A fitted model's guesses for real and hypothetical materials.

[ML-DFT (r2SCAN)] CaFe₂O₄ (P-3m1, No. 164): electronic part of the relative permittivity at the r²SCAN level = 4.80
[ML-DFT (r2SCAN)] C₄O₁₈SSe₂Si₂ (P1, No. 1) (remark: without LO-TO splitting): ω_max(Γ) = 1643 cm-1
[ML-G0W0 with spin-orbit coupling] Bi₄Se₃Te₃ (Pmc2₁, No. 26): estimated energy gap = 0.74 eV
[ML-DFT (r2SCAN)] Bi₁₀O₂₄Se₃ (C2, No. 5): me* = 0.89 m0
[ML-r²SCAN+rVV10 with HSE06 band edges] I-42d AgInS₂(110) on Pnma YScO₃(001): Ev(AgInS₂) - Ev(YScO₃) = 1.17 eV
[ML-r²SCAN+rVV10] amorphous Ta51Si49 oxynitride with 50% N (remark: a learned potential made the glass): ρ = 6.33 g/cm^3
[ML-r²SCAN+rVV10] AgB₇H₂N₇O₂P (P-1, No. 2): ΔEf = -1.30 eV per atom
[ML-DFT (r2SCAN)] InIr₃ (I4/mmm, No. 139): Drude plasma frequency = 3.61 eV
[ML-r²SCAN+rVV10] BaLa2TiO6 (Pc), (210) surface: ionisation energy = 5.22 eV
[ML-hybrid DFT (HSE06)] H₈InN₄Rb (C2/c, No. 15): estimated energy gap = 3.80 eV
[ML-r²SCAN+rVV10] CsN₂O₂Sc₃ (P2₁/m, No. 11): bulk modulus K = 110 GPa
[ML-r²SCAN with HSE06 band edges] ScAlTeO6 (P-31c), Al on Te's site (remark: further charges may be stable): charge-state transition level (-1/0) referenced to the VBM = 1.51 eV
[ML-r²SCAN+U] Fe₂O₁₀Rh₂Sr₂U (P2₁, No. 4), 300 K: isotope-pure lattice thermal conductivity (LTC) = 4.0 W m⁻¹ K⁻¹
[ML-DFT (r2SCAN)] CoIr₆Mg (041) (Pmmm, No. 47): surface formation energy = 2.12 J m⁻²
[ML-r²SCAN with HSE06 band edges] β-Ga₂O₃(100) with a MgIr₂ overlayer (remark: this method failed a lab check): Schottky barrier height for electrons = 0.27 eV
[ML-r²SCAN+rVV10] Ge₂SeTe (R3m, No. 160): shear modulus μ = 19.0 GPa